Surrogate-model predictions

{"compound": "4H-SiC", "system": "nearest-neighbor pair of a Cu atom at an interstitial site and N replacing a C atom", "method": "ML-HSE06", "complex binding energy for total charge +2 [eV]": -0.45}
{"compound": "HfO2", "system": "Ni interstitial in the +1 charge state, monoclinic", "method": "estimated r2SCAN", "kinetic barrier to long-range diffusion [eV]": 2.63}
{"compound": "diamond cubic Si", "space_group": "Fd-3m", "system": "Ag on Si's site next to interstitial vanadium (V, which isn't a vacancy)", "method": "estimated HSE", "binding energy (positive if they attract) (Ag_Si(0) + vanadium_i(+2) → Ag_Si–vanadium_i(+2)) [eV]": 1.06}